Machine-learning estimates, not calculations

{"compound": "P21/c MoO2(10-1) on P6/mmm SrPd5(0001)", "method": "surrogate r2SCAN+rVV10", "work of separation [J/m²]": 1.7}
{"compound": "BaZrN2 (001) [P4/nmm]/Ba2CaWO6 (001) [I4/m] interface", "method": "surrogate r2SCAN+rVV10", "work of separation [J/m²]": 2.4}